ML estimates for real and hypothetical materials:

Compound & Space group & Functional & Plasma energy ħω_p [eV] \\
\hline
Y2Ag3In5 & Ibam & ML-DFT-r2SCAN & 3.83 \\
La4Pu2BiP3Se2 & C2/m & ML-DFT-r2SCAN & 1.17 \\
Cs3La6Mg6V6Te32 & C2 & ML-r2SCAN+rVV10 & 0.71 \\
Ca2YSnAs4 & P2/m & ML-DFT-r2SCAN & 2.87 \\
Ag8Mg2Si3 & C2/m & ML-DFT-r2SCAN & 4.76 \\
NbNi6Ge2W3 & P3m1 & ML-DFT-r2SCAN & 2.40 \\
Nb12Sn3Te & Pmmm & ML-DFT-r2SCAN & 2.76 \\
Li4AgSnPt2 & Ima2 & ML-DFT-r2SCAN & 5.41 \\
YRu2Bi2 & I4/mmm & ML-DFT-r2SCAN & 3.60 \\
Na5TlC12(BH4)2 & P-3m1 & ML-DFT-r2SCAN & 2.65 \\
MgCoIn4 & I4/mcm & ML-DFT-r2SCAN & 3.36 \\
CaAu4Si2 & Cmmm & ML-DFT-r2SCAN & 6.09 \\
SrAl2Sn2 & P-3m1 & ML-DFT-r2SCAN & 1.69 \\
Al2Fe3Ni10 & P-1 & ML-DFT-r2SCAN & 4.32 \\
NiRhCuSb & P1 & ML-DFT-r2SCAN & 3.62 \\
Zr10Ge3Bi3 & P-62m & ML-DFT-r2SCAN & 2.41 \\